According to ML-r²SCAN, NaZn(CO3)F (P-6c2) has a maximum thickness-shear electromechanical coupling coefficient k² of 1.4 %.
According to ML-r²SCAN, Sr2GaAlO5 (Ima2) has a maximum thickness-shear electromechanical coupling coefficient k² of 4.7 %.